Estimates for ideal, clean interfaces

* Ag(110) on a NdRhO3(001) substrate: ML-estimated r2SCAN+rVV10 (remark: this method failed a lab check: work of separation) work of separation 1.6 J/m²
* Ca(111) on CaO(110) (rock salt structure): ML-estimated r2SCAN+rVV10 (remark: this method failed a lab check: a work of adhesion's change between two substrates) work of separation 1.29 J/m²
* P63/mmc K3Sb(0001) on Fm-3m K2Te(111): ML-estimated r2SCAN+rVV10 work of separation 0.42 J/m²
* P63/mmc Tc(0001) on Fm-3m HoTe(100): ML-estimated r2SCAN+rVV10 work of separation 2.33 J/m²
* Ti(10-10) on a TiGe2(111) substrate: ML-estimated r2SCAN+rVV10 work of separation 3.65 J/m²
* CoSn2(101) on a Cs2S3(110) substrate: ML-estimated r2SCAN+rVV10 (remark: this method failed a lab check: work of separation) work of separation 0.39 J/m²
* CdO(100) on an AgAlSe2(110) substrate: ML-estimated r2SCAN+rVV10 work of separation 1.02 J/m²
* WN(0001) on a Na2HgO2(001) substrate: ML-estimated r2SCAN+rVV10 (remark: this method failed a lab check: work of separation) work of separation 1.02 J/m²
* FeS2(100) on an Y3TaO7(010) substrate: ML-estimated r2SCAN+rVV10 work of separation 1.05 J/m²
* Ca2SnO4(010) on a CuScS2(11-20) substrate: ML-estimated r2SCAN+rVV10 work of separation 1.5 J/m²
* NiAl(110) on a Ba2SnO4(001) substrate: ML-estimated r2SCAN+rVV10 (remark: this method failed a lab check: work of separation) work of separation 1.06 J/m²
* SmRh(100) on a CdUO4(010) substrate: ML-estimated r2SCAN+rVV10 (remark: this method failed a lab check: work of separation) work of separation 3 J/m²